At the ML-r²SCAN+rVV10 with HSE06 band edges level, a Sb(0001)/MgWO4(010) (wolframite type) stack shows an electron barrier height of 1.33 eV.
At the ML-r²SCAN+rVV10 with HSE06 band edges level, Ni(111) on SrMoO4(112) (scheelite structure) shows an electron barrier height of 1.06 eV.
According to ML-r²SCAN+rVV10 with HSE06 band edges, a Ni(001)/Si-ended La2SiO5(010) (X1 oxyorthosilicate type) stack has an electron barrier height of 2.30 eV.
According to ML-r²SCAN+rVV10 with HSE06 band edges, an Ir(001)/CaTiO3(001) (orthorhombic perovskite type) stack has an electron barrier height of 0.59 eV.
At the ML-r²SCAN+rVV10 with HSE06 band edges level, a W(110)/CaCO3(10−14) (calcite type) stack shows an electron barrier height of 3.24 eV.
At the ML-r²SCAN+rVV10 with HSE06 band edges level, a Pt3Sn(111)/La2SiO5(−101) (X1 oxyorthosilicate type) stack shows an electron barrier height of 3.47 eV.
According to ML-r²SCAN+rVV10 with HSE06 band edges, Pt(001) on TiO2(001) (anatase structure) has an electron barrier height of 0.73 eV.
According to ML-r²SCAN+rVV10 with HSE06 band edges, In(101) on LiCl(110) (rock salt structure) has an electron barrier height of 3.70 eV.
At the ML-r²SCAN+rVV10 with HSE06 band edges level, a Ru(0001)/YOF(0001) (rhombohedral oxyfluoride type) stack shows an electron barrier height of 3.09 eV.
At the ML-r²SCAN+rVV10 with HSE06 band edges level, a Fe(110)/PbF2(111) (fluorite type) stack shows an electron barrier height of 2.25 eV.
At the ML-r²SCAN+rVV10 with HSE06 band edges level, a CuAu(101)/GaN(11−20) (wurtzite type) stack shows an electron barrier height of 1.45 eV.
According to ML-r²SCAN+rVV10 with HSE06 band edges, a V(110)/Ta2O5(100) (B-type pentoxide type) stack has an electron barrier height of 0.82 eV.
At the ML-r²SCAN+rVV10 with HSE06 band edges level, a Sr(111)/LaScO3(100) (orthorhombic perovskite type) stack shows an electron barrier height of 1.29 eV.
At the ML-r²SCAN+rVV10 with HSE06 band edges level, a Re(0001)/PbO(001) (litharge type) stack shows an electron barrier height of 0.61 eV.
At the ML-r²SCAN+rVV10 with HSE06 band edges level, a Hf(0001)/InTaO4(−111) (wolframite type) stack shows an electron barrier height of 1.21 eV.
At the ML-r²SCAN+rVV10 with HSE06 band edges level, a Ni(001)/BAs(110) (zinc blende type) stack shows an electron barrier height of 1.51 eV.